Estimated by a model fitted to DFT

[estimated HSE] monoclinic HfO₂, complex formed by a vanadium interstitial and a substitutional Ca impurity at the Hf site (remark: shallow levels aren't counted): double acceptor level (-/2-) above Ev = 4.55 eV
[estimated HSE06] 4H-SiC in P63mc, Pt on the Si site beside Mg substituting for C: binding energy for Mg_C(-1) + Pt_Si(0) → Mg_C–Pt_Si(-1) = 2.08 eV
[ML-predicted HSE06] α-Al2O3, one Si atom in place of a host O atom directly beside substitutional C on the Al site (remark: shallow levels aren't counted): thermodynamic charge transition level (+5/+3) from the valence band = 1.99 eV